ML estimates for known or invented materials

crystal; space group; case; theory; remark; result
R-3m Ca2PI(10-14) on P42/nmc ZrO2(100); -; -; ML-r2SCAN+rVV10 with HSE06 band edges; -; valence band offset ΔE_v (positive if lower in ZrO2) 3.25 eV
NiAl2Se4; P-3m1; -; ML-r2SCAN+rVV10; -; CBM effective mass 2.09 mₑ
Hf2Tb3Sn4; C2/m; -; ML-r2SCAN; -; plasma frequency 2.32 eV
a-S91Si5Sn4; -; -; ML-r2SCAN+rVV10; a learned potential made the glass; E 10.8 GPa
Ca4LaMnFe3S9; I4/m; -; ML-r2SCAN+rVV10; -; estimated VBM–CBM gap 0.48 eV
trigonal BaMg2P2 (0001)/bcc W (110) stack; -; -; ML-r2SCAN+rVV10; this method failed a lab check; work of interfacial separation 2.13 J/m2
rhombohedral NiBr2 (0001) on tetragonal InGaP2 (112) [zincblende (110)]; -; -; ML-r2SCAN+rVV10 with HSE06 band edges; -; valence band offset ΔE_v (positive if lower in InGaP2) -1.78 eV
SrSn0.5Ti0.5O3/KNbO3 on PbTiO3(001); -; -; an ML model of a dielectric-dependent hybrid+SOC; this method failed a lab check; conduction band offset ΔE_c (positive if lower in SrSn0.5Ti0.5O3) -2.08 eV
beta-tungsten; -; isolated Cu solute atom; ML-r2SCAN; -; enthalpy of solution from the pure element 1.23 eV
Ba4At6O18Br; I23; -; ML-r2SCAN; -; bulk modulus B 44.5 GPa
SrMg2Cu(061); Cmcm; -; an ML model of the study of adsorption in HSE06+D4 (starting from r2SCAN+rVV10's structures); -; HSE06+D4 adsorption energy of hydrogen -0.57 eV
Bi2NiTiO6; R3; -; ML-PBEsol+U; without LO-TO splitting; highest phonon wavenumber at q = 0 (without LO–TO splitting) 682 cm⁻¹